Estimated by a model fitted to DFT

| crystal | symmetry | system | theory | remark | ε(-1/-2) above the valence band maximum [eV] |
|---|---|---|---|---|---|
| cubic BAs | F-43m | 1NN complex of one K atom in place of a host B atom with the P_As substitutional defect | estimated HSE06 | shallow levels aren't counted | 1.41 |